Properties predicted by machine learning for materials that may not exist (not first-principles results):

GaIn2Sn in P21/m by ML-r²SCAN -> Im ε_inter at ħω = 2 eV 23.2
Nb8AgSi2Sb4 in I-42m by ML-r²SCAN -> Im ε_inter at ħω = 2 eV 21.4
In3Fe2Si5N10 in C2 by ML-r²SCAN+rVV10 -> Im ε_inter at ħω = 2 eV 1.84
SrRhMnVP in P4/nmm by ML-r²SCAN -> Im ε_inter at ħω = 2 eV 15.7
Y₄Ta₉In₄NiN₂₀ in I4̄m2 by ML-r²SCAN -> Im ε_inter at ħω = 2 eV 5.23
ZrNb3B4 in Pmm2 by ML-r²SCAN -> Im ε_inter at ħω = 2 eV 20.0
Ca5In3 in I4/mcm by ML-r²SCAN -> Im ε_inter at ħω = 2 eV 12.2
Ti₅MoRu₄ in P4/mmm by ML-r²SCAN -> Im ε_inter at ħω = 2 eV 36.3
RuNi₂Ga₄ in I4/mmm by ML-r²SCAN -> Im ε_inter at ħω = 2 eV 14.9
Ir₂Ag₃InSn₄ in P4̄m2 by ML-r²SCAN -> Im ε_inter at ħω = 2 eV 20.1
Sc2AlZnRuAu5 in Cc by ML-r²SCAN -> Im ε_inter at ħω = 2 eV 19.5
Ca₂Pd₄Ti₃As in P4̄m2 by ML-r²SCAN -> Im ε_inter at ħω = 2 eV 14.8